Nb2TcO7 (space group Imma) | ML-HSE06+D3 | ΔH_f -2.38 eV per atom
Ga1 Hf1 Na1 Te3 (space group Cmcm) | ML-r²SCAN+rVV10 | compression modulus 30.2 GPa
Ag1 Sc1 Se2 (space group P-3m1), Mg_Sc center, at the allowed chemical potentials that minimize its formation energy | ML-r²SCAN with HSE06 band edges (remark: further charges may be stable) | energy of defect formation with the Fermi level at the gap centre -0.16 eV
bct In, dilute Nb solute | ML-r²SCAN | solution energy E_sol (elemental solute reference) 1.20 eV
Ni (100)/1L-TiS3 | ML-r²SCAN+rVV10 with HSE06 band edges (remark: this method failed a lab check) | φ_Bn 0.11 eV
Pm-3m RbCaF3(100) on Fd-3m ZnGa2O4(100), fit 2 | ML-r²SCAN+rVV10 with HSE06 band edges | valence band offset of the film with respect to the substrate -1.53 eV
In2 S8 Zn5 (space group I-4m2) | ML-DD-RSH-CAM with spin-orbit coupling | estimated band gap 3.27 eV
Ti3SiC2 on BAs(001) | ML-r²SCAN | interface energy -0.50 J/m2
As4 Mn3 O3 S9 Ti1 (space group P21/m) | ML-PBEsol+U | electronic contribution to the dielectric constant 7.20
SiGe (001) with a NbCr2 overlayer | ML-r²SCAN with HSE06 band edges (remark: this method failed a lab check) | φ_Bn 0.59 eV
SiO2/HfO2 (amorphous, oxide dipole layer with Ag/Lu = 75/25) | ML-r²SCAN (remark: a learned potential made the glass; this method failed a lab check; the HfO2 is largely crystalline) | ΔV_T -0.870 V
Ti1 V7 (space group P63/m), (0001) facet | ML-BEEF-vdW, on RPBE's structures | energy of adsorption E_ad of hydrogen at the BEEF-vdW level -0.90 eV
Ir1 Mo1 V2 (space group P4/mmm), (102) facet | ML-r²SCAN | work function 4.67 eV
Hf2Sn (space group Pnma) | ML-r²SCAN+rVV10 | estimated band gap 0.00 eV
CoAl (110) bonded to Sr2TiO4 (001) (K2NiF4 structure) | ML-r²SCAN+rVV10 (remark: this method failed a lab check) | W_sep 1.00 J/m2
Pb1 Se4 Te1 (space group Cmmm), V_Pb× center, μ_Pb at the Pb-rich limit | ML-r²SCAN | E_form 1.91 eV
B4 Mg9 N12 Zn3 (space group Pnma) | ML-HSE06, on the structure from r²SCAN | optical dielectric constant ε_∞ calculated with HSE06 3.89
Ti3Au on Si(001), with segregated Cl | ML-r²SCAN with HSE06 band edges (remark: this method failed a lab check) | φ_Bn 0.33 eV
glassy Ta-Ge (26 at.% Ge, balance Ta) | ML-r²SCAN (remark: a learned potential made the glass) | mass density ρ_m 14.46 g/cm^3
Co(0001) on VB(101) (CrB structure) | ML-r²SCAN+rVV10 (remark: this method failed a lab check) | W_sep 4.46 J/m2
Se1 Sn1 (space group P63mc) | ML-r²SCAN | ΔH_f -0.37 eV per atom
As1 Eu1 Nb3 O16 Ta3 (space group I41/a) | ML-r²SCAN | average LTC at room temperature excluding isotope scattering, from r2SCAN Boltzmann transport calculations 1.94 W/(m K)
CdSe (000-1) with an YH2 overlayer | ML-r²SCAN | interface energy -1.41 J/m2
Fe1 Ge3 Pt4 (space group Im-3m), (211) facet | ML-RPBE | ΔE_ads(OH) at the RPBE level -0.08 eV
GaSiON glass (25.7 at.% Ga, 15.8 at.% Si, 35.1 at.% O and 23.4 at.% N) | ML-r²SCAN+rVV10 (remark: a learned potential made the glass) | formation energy relative to the pure elements -1.68 eV per atom
Te-Ga-Se-Ge-Si glass (19 at.% Ga, 19 at.% Se, 17 at.% Ge and 15 at.% Si, balance Te) | ML-HSE (remark: a learned potential made the glass) | estimated energy gap excluding band tails 1.75 eV
Ti6Al4C7 (space group P-6m2), (10-12) surface | ML-r²SCAN | surface energy per unit area 2.15 J/m2
Ba3In2O6 (001) with a Ti3Al (10-10) overlayer | ML-r²SCAN+rVV10 with HSE06 band edges (remark: this method failed a lab check) | φ_Bn -0.40 eV
B11 Cr3 Ir2 Pt1 Th2 (space group P3m1), V_Th× center, μ_Th at the Th-rich limit | ML-r²SCAN | E_form 4.23 eV
Co5 Te8 (space group P-3m1) | ML-r²SCAN | shear modulus μ 33.7 GPa
Ba1 Cu2 O23 Si6 V6 (space group P-1) | ML-r²SCAN+U (remark: without LO-TO splitting) | highest Γ-point phonon frequency 1064 cm^-1
Ga1 Hf2 N1 (space group P63/mmc), (10-10) facet | an ML model of the study of adsorption in HSE06+D4 (starting from r²SCAN's structures) | adsorption energy ΔE_H calculated with HSE06+D4 -0.77 eV